Output of a DFT surrogate for possibly hypothetical materials (not simulated directly).

[ML-r2SCAN+rVV10 with HSE06 band edges] SrGeTeO₆(0001) on top of silica(101̄1) (P3₁21): Ev(SrGeTeO₆) - Ev(SiO₂) = 2.63 eV